Estimated by a model fitted to DFT

With surrogate HSE06, we obtain for S hopping via vacancies in ZnTe in F-43m (zinc-blende, on Te's site, paired with a vacancy of Te, charge -2) a diffusion barrier of 2.29 eV.
With ML-HSE06, we obtain for substitutional La on the Mg sublattice beside substitutional As on the Mg sublattice in MgO in Fm-3m (remark: shallow levels aren't counted) a thermodynamic charge transition level (+3/+2) from the valence band of 2.02 eV.
Calculations on Ta atom at an interstitial site carrying total charge 0 in GaAs (zinc-blende) with ML-r2SCAN yield a migration barrier of 1.6 eV.
With estimated HSE06, we obtain for a complex of vanadium substituting for C and a vacant Si site in 4H-SiC a binding energy (positive if they attract) (vanadium_C(+1) + v_Si(0) → vanadium_C–v_Si(+1)) of 3.92 eV.
Calculations on the Be_i-H_i pair in C in Fd-3m with ML-predicted HSE06 yield a stabilization energy of the pair in Be_i(0) + H_i(-1) → Be_i–H_i(-1) of 1.26 eV.
Calculations on Hf_Ca bound to a nearest-neighbour Ca vacancy carrying total charge 0 in fluorite CaF2 with surrogate r2SCAN yield a diffusion barrier of 2.92 eV.
With estimated HSE06, we obtain for the Si-on-O substitution in the first coordination shell of the N_i defect in α-SnO in P4/nmm a binding energy of the neutral pair of 1.48 eV.
Calculations on Li on Ge's site next to N on Ge's site in zinc-blende SiGe in F-43m (an ordered alloy) with surrogate HSE06 (remark: shallow levels aren't counted) yield a -1/-2 charge-state transition energy above the VBM of 0.93 eV.
Calculations on a complex of As on the O site and a Ge_La substitution in rhombohedral LaAlO3 with ML-HSE06 yield a binding energy with the Fermi level at the valence band's top of 0.59 eV.
With estimated r2SCAN, we obtain for mobile interstitial Ta [-1] in BAs in F-43m (zinc-blende) a migration barrier of 2.67 eV.
Calculations on one Cr atom in an interstitial position paired with Sn on the In sublattice at nearest-neighbour distance in zinc-blende InP in F-43m with ML-estimated HSE06 yield a neutral complex dissociation energy of 0.12 eV.
With ML-estimated HSE06, we obtain for the La-on-Cu substitution directly beside Ca at a site normally held by Cu in cuprite Cu2O a binding energy evaluated at mid-gap of -0.24 eV.
Calculations on F at an O site next to a Si atom occupying an O site in monoclinic HfO2 in P21/c with ML-estimated HSE06 yield a binding energy (positive if they attract) (F_O(+1) + Si_O(0) → F_O–Si_O(+1)) of 0.38 eV.
Calculations on S substituting for Ge paired with the Mg-on-Ge substitution at nearest-neighbour distance in germanium with ML-estimated HSE06 yield a stabilization energy of the pair in Mg_Ge(-2) + S_Ge(+2) → Mg_Ge–S_Ge(0) of 1.97 eV.
With surrogate HSE06, we obtain for B replacing an Al atom next to a La atom occupying an Al site in α-Al2O3 (remark: shallow levels aren't counted) a location of ε(-2/-4) above the valence band edge of 8.04 eV.
With ML-HSE06, we obtain for one Sr atom in place of a host Hf atom and Cu occupying one Hf site side by side in Hf0.5Zr0.5O2 in hafnia's polar orthorhombic form, with Hf and Zr in alternate (001) planes a binding energy evaluated at mid-gap of -0.14 eV.